Hf8O23Pt in P1 by ML-HSE06 hybrid DFT -> ΔE_f -2.64 eV atom⁻¹
glassy Te–Se (36 at.% Te and 64 at.% Se) by ML-r²SCAN+D3 (remark: a learned potential made the glass) -> form. energy 0.08 eV atom⁻¹
AlCrS7Zr3 in P1 by ML-r2SCAN meta-GGA (remark: without LO-TO splitting) -> top zone-centre optical mode 423 cm^-1
BaThWN4 in P21/m by ML-r2SCAN meta-GGA -> effective mass of electrons 1.22 m_e
P63/mmc Cr2AlC(0001) on Fm-3m Au(100), fit 3 by ML-r²SCAN+rVV10 (remark: this method failed a lab check) -> work of separation (WoS) 4.14 J m-2
Cd(0001)–Ta2Si(112) interface by ML-r²SCAN+rVV10 (remark: this method failed a lab check) -> interfacial cleavage energy 2.15 J m-2
Hf6CAu3 in P21/c by ML-r2SCAN meta-GGA -> plasma frequency ω_p 1.94 eV
CdPtP4 in Pna21, (100) surface by ML-r2SCAN meta-GGA -> ionization energy 5.00 eV